# Surrogate-model predictions for real and hypothetical materials

ML-HSE06 gives Cl8 K2 Mg3 (space group C2/m, No. 12) an estimated energy band gap of 6.58 eV.